Estimates, from a fitted model

# ML-estimated energy gap [eV]; ML-estimated bulk modulus [GPa]; ML-estimated Debye temperature [K]; ML-estimated total thermal conductivity [W/(m K)]; ML-estimated static dielectric constant
lutetium molybdenum niobium oxide (Lu3Mo0.1Nb0.9O7) is 3.47 150 414 1.1 22.9
PdHg3S2Cl4 is 2.15 24 137 0.65 11.8
In4Sr4SiSe8S4 is 2.56 38 208 0.78 11.1
neodymium praseodymium niobium selenide (Nd0.8Pr0.2NbSe4) is 1.04 66 223 0.9 21.2
BeMgPFO4 [P2_1/c] is 8.68 100 672 4.0 5.8
Co3Ga2Y3Eu6O21 is 2.22 160 413 3.4 16.2
KYW2O6 is 0.87 170 429 4.9 16.0
LaAl3S6 is 3.21 56 345 1.2 14.1